{"compound": "Y3Mn7CuBi5O24", "space_group": "P-4", "method": "ML-r2SCAN+U", "hole density of states mass [m_e]": 4}
{"compound": "interface between TiN(001) and Pt-terminated delafossite-structured PtCoO2(0001)", "method": "ML-r2SCAN+rVV10", "remark": "this method failed a lab check", "work of adhesion (at most twice the metal's surface energy) [J/m²]": 3.4}
{"compound": "LaCu2SbAs", "space_group": "#65", "method": "ML-DFT (r2SCAN)", "density [g/cm³]": 7.6}
{"compound": "CaSiAuGe2", "space_group": "I-4m2", "method": "ML-DFT (r2SCAN)", "reflectance (450 nm) [%]": 55}
{"compound": "CaPt2MnSi", "space_group": "#129", "method": "ML-DFT (r2SCAN)", "states at Fermi level with spin-orbit coupling [per eV per atom]": 0.42}
{"compound": "Ti3Cr3Ge6Au3Se17", "space_group": "#7", "method": "ML-DFT (r2SCAN)", "Curie Weiss temperature [K]": 101}
{"compound": "Ti2Ge3Si", "space_group": "#44", "method": "ML-DFT (r2SCAN)", "states at the Fermi level [per eV per atom]": 0.27}
{"compound": "Ca(O2)Cl2", "space_group": "#12", "method": "ML-r2SCAN + SOC", "valence spin splitting coefficient α [eV Å]": 0.000}